Rough figures, taken from calculations and perturbed at random.

Q: What is the approximate hybrid DFT (HSE06) metastable (+7/+6) thermodynamic transition level below the conduction band edge for a pair made of a S atom occupying an O lattice site and a C atom occupying an O lattice site (S(O)–C(O)) in baddeleyite-type hafnium dioxide (remark: C_O–S_O(+6) may not be converged; a level of C_O–S_O may be missing)? A: about 6.12 eV.
The approximate hybrid DFT (HSE06) functional places the metastable (0/−1) thermodynamic transition level below the conduction band edge for a pair made of a Ta atom occupying a Hf lattice site and a Ba atom occupying a Hf lattice site (Ta(Hf)–Ba(Hf)) in m-hafnium dioxide at 4.2 eV.
Estimated metastable (+5/+4) thermodynamic transition level below the conduction band edge for a pair made of H at an interstitial site and a C atom occupying an O lattice site (Hᵢ–C(O)) in hafnium dioxide (Pca2₁) (remark: C_O–H_i(+5) may not be converged) (approximate hybrid DFT (HSE06)): about 2.9 eV.
Next is a pair made of an Y atom occupying a Hf lattice site and a Ta atom occupying a Hf lattice site (Y(Hf)–Ta(Hf)) in ordered Hf₀.₅Zr₀.₅O₂ (Pc, an ordered alloy), where approximate hybrid DFT (HSE06) puts the metastable (−2/−3) thermodynamic transition level below the conduction band edge at about 0.43 eV.
For the metastable (0/−1) thermodynamic transition level below the conduction band edge of Y on Zr's site next to interstitial H in monoclinic ZrO2 (P21/c), approximate hybrid DFT (HSE06) yields about -0.10 eV.
We report the approximate hybrid DFT (HSE06) metastable (0/−1) thermodynamic transition level below the conduction band edge for a pair made of O at an interstitial site and a B atom occupying a C lattice site (Oᵢ–B(C)) in 4H-carborundum (P6₃mc) as 0.98 eV.
Approximate hybrid DFT (HSE06) predicts the metastable (0/−1) thermodynamic transition level below the conduction band edge for a pair made of a vacant O site and a Ga atom occupying a Zr lattice site (Va(O)–Ga(Zr)) in monoclinic zirconium oxide (P2₁/c) to be about 1.81 eV.
Approximate hybrid DFT (HSE06) predicts the metastable (+1/0) thermodynamic transition level below the conduction band edge for a pair made of H at an interstitial site and a S atom occupying a N lattice site (Hᵢ–S(N)) in α-gallium(III) nitride to be 1.22 eV.
If approximate hybrid DFT (HSE06) is used for Hf on Al's site next to a vacancy of O in theta-Al2O3 (C2/m) (remark: Hf_Al–v_O(+3) has rearranged away from the named sites), the resulting metastable (+3/+2) thermodynamic transition level below the conduction band edge is about 3.3 eV.
Approximate hybrid DFT (HSE06) predicts the metastable (0/−1) thermodynamic transition level below the conduction band edge for a pair made of a La atom occupying a Hf lattice site and a La atom occupying a Hf lattice site (La(Hf)–La(Hf)) in o-hafnium dioxide (Pca2₁) to be about 4.70 eV.
Applied to Cu on Zn's site next to S on O's site in wurtzite ZnO (P63mc) (remark: Cu_Zn–S_O(+4) may not be converged; Cu_Zn–S_O can rearrange into a lower defect), approximate hybrid DFT (HSE06) gives the metastable (+4/+3) thermodynamic transition level below the conduction band edge as about 1.61 eV.
Our approximate hybrid DFT (HSE06) estimate of the metastable (+1/0) thermodynamic transition level below the conduction band edge for a pair made of a Si atom occupying a B lattice site and a C atom occupying a B lattice site (Si(B)–C(B)) in c-boron nitride is 2.53 eV.
Turning to a pair made of a vacant Sb site and a Si atom occupying a Sb lattice site (Va(Sb)–Si(Sb)) in zinc blende gallium(III) antimonide (remark: Si_Sb–v_Sb(-2) can rearrange into a lower defect; the host may rearrange around Si_Sb–v_Sb(-2); Si_Sb–v_Sb can rearrange into a lower defect), the approximate hybrid DFT (HSE06) metastable (−1/−2) thermodynamic transition level below the conduction band edge amounts to about -0.1 eV.
The short answer is that the approximate hybrid DFT (HSE06) metastable (+3/+2) thermodynamic transition level below the conduction band edge for a pair made of a N atom occupying an O lattice site and a Hf atom occupying a Zr lattice site (N(O)–Hf(Zr)) in monoclinic zirconium oxide is about 3.68 eV.
Checked the approximate hybrid DFT (HSE06) metastable (−1/−2) thermodynamic transition level below the conduction band edge for a pair made of F at an interstitial site and a Sn atom occupying a Hf lattice site (Fᵢ–Sn(Hf)) in baddeleyite-type hafnium dioxide (remark: Sn_Hf–F_i can rearrange into a lower defect) and got 1.0 eV.
Approximate hybrid DFT (HSE06) predicts the metastable (+2/+1) thermodynamic transition level below the conduction band edge for a pair made of an O interstitial and an O interstitial (Oᵢ–Oᵢ) in beta-gallia to be about 2.5 eV.
This section concerns N on Si's site next to Pt on Si's site in diamond cubic Si (Fd-3m) (remark: N_Si–Pt_Si(-1) has rearranged away from the named sites), whose metastable (0/−1) thermodynamic transition level below the conduction band edge in approximate hybrid DFT (HSE06) is 0.89 eV.
The entry for a pair made of a vacant Hf site and a P atom occupying a Si lattice site (Va(Hf)–P(Si)) in zircon-type hafnium orthosilicate (remark: P_Si–v_Hf(-5) may not be converged; P_Si–v_Hf can rearrange into a lower defect) records the approximate hybrid DFT (HSE06) metastable (−4/−5) thermodynamic transition level below the conduction band edge as about 1.40 eV.
